## CsRbMnCl4 (P21/m)
ML-r2SCAN+U+rVV10 results
formation energy: -2.01 eV atom⁻¹

## Zr$_2$TiGaN$_2$ (I4/mmm)
ML-DFT (r2SCAN) results
formation energy: -1.46 eV atom⁻¹

## Ba5RhIn (C2/c)
ML-DFT (r2SCAN) results
formation energy: -0.25 eV atom⁻¹

## Ca$_9$Hf$_{22}$ScN$_{34}$ (P1)
ML-DFT (r2SCAN) results
formation energy: -1.88 eV atom⁻¹

## Li16Nb15SbO48 (Cm)
ML-r2SCANh results
formation energy: -2.72 eV atom⁻¹

## Sr$_5$Cu$_{10}$Pd$_4$S$_9$ (P3m1)
ML-DFT (r2SCAN) results
formation energy: -0.92 eV atom⁻¹

## V$_2$Ni$_3$Hg$_3$O$_{10}$ (C2/c)
ML-r2SCAN+U+rVV10 results
formation energy: -1.40 eV atom⁻¹

## Ce2V5Au3 (Amm2)
ML-r2SCAN+rVV10 results
formation energy: -0.23 eV atom⁻¹

## Ba12Sr4PtTi15O48 (Cm)
ML-r2SCANh results
formation energy: -3.34 eV atom⁻¹

## WMoNiN$_2$ (P3m1)
ML-DFT (r2SCAN) results
formation energy: -0.36 eV atom⁻¹

## TaZr$_2$Ag (P4/mmm)
ML-DFT (r2SCAN) results
formation energy: 0.02 eV atom⁻¹

## La$_4$Ti$_3$S$_{12}$ (R-3)
ML-r2SCAN0 results
formation energy: -2.07 eV atom⁻¹

## Ba$_2$Co$_4$Ge$_3$P (P4mm)
ML-DFT (r2SCAN) results
formation energy: -0.45 eV atom⁻¹

## PdSn$_3$O$_8$ (R-3m)
ML-r2SCAN+U+rVV10 results
formation energy: -1.38 eV atom⁻¹

## C7H10ClN3O3S (P-1)
ML-r2SCAN+rVV10 results
formation energy: -0.33 eV atom⁻¹

## LiMgCo (P4/nmm)
ML-DFT (r2SCAN) results
formation energy: 0.04 eV atom⁻¹

## CuNiIn2Te4 (I-42m)
ML-r2SCAN+rVV10 results
formation energy: -0.25 eV atom⁻¹

## DyIr₂Si₂ (P-1)
ML-DFT (PBEsol) results
formation energy: -1.04 eV atom⁻¹

## Mn$_{16}$O$_{48}$AtBr$_{15}$ (Pm)
ML-HSE06+D3 results
formation energy: -0.98 eV atom⁻¹

## Ba$_4$Si$_2$Bi$_5$ (P2/m)
ML-DFT (r2SCAN) results
formation energy: -0.70 eV atom⁻¹

## MgGe$_2$S$_5$ (C2)
ML-r2SCAN+rVV10 results
formation energy: -0.68 eV atom⁻¹

## Ti$_3$Ca$_3$Sb$_2$ (Pmmm)
ML-DFT (r2SCAN) results
formation energy: -0.52 eV atom⁻¹

## Ba$_4$GeI$_4$ (R-3)
ML-r2SCAN+rVV10 results
formation energy: -1.65 eV atom⁻¹

## Hg12Te8Se3S (P-421m)
ML-DFT (r2SCAN) results
formation energy: -0.22 eV atom⁻¹